1. Al0.75Ga0.25As0.4375Sb0.5625/HgxCd1−xS (x = 0.1875) on a (001) InAs substrate: ML-HSE06 + SOC (remark: this method failed a lab check) band offset VBM(Al0.75Ga0.25As0.4375Sb0.5625) − VBM(Hg0.1875Cd0.8125S) 1.22 eV